## K3NbTeS3(-211) (P1), from the bulk band edges
ML-HSE results
ionization potential (IP): 4.93 eV

## Li3MoO5(101) (I-4m2), from the bulk band edges
ML-HSE results
ionization potential (IP): 7.34 eV

## CFe2O4Cl(001) (P-1), from the bulk band edges
ML-r2SCAN+U results
ionization potential (IP): 6.17 eV

## K4YNp3S8(12-38) (R-3m), from the bulk band edges
ML-r2SCAN+rVV10 results
ionization potential (IP): 3.22 eV

## SrSn2S5(001) (Pccn), from the bulk band edges
ML-r2SCAN+rVV10 results
ionization potential (IP): 6.24 eV

## sodium niobate(10-1) (P-1), from the bulk band edges
ML-HSE results
ionization potential (IP): 7.42 eV

## ordered Rb1.5Na0.5RuO4(0001) (P-3m1), from the bulk band edges
ML-HSE results
ionization potential (IP): 4.84 eV

## GeH2S4O14(111) (P21/c), from the bulk band edges
ML-HSE results
ionization potential (IP): 9.99 eV

## RbPd2S3(01-18) (R-3m), from the bulk band edges
ML-r2SCAN+rVV10 results
ionization potential (IP): 5.16 eV

## BaFCl(101) (Pnma), from the bulk band edges
ML-r2SCAN+rVV10 results
ionization potential (IP): 7.63 eV

## CaNi2(YO3)2(01-15) (R-3), from the bulk band edges
ML-r²SCAN results
ionization potential (IP): 5.10 eV

## PbSiC2(100) (I-42d), from the bulk band edges
ML-r²SCAN results
ionization potential (IP): 5.10 eV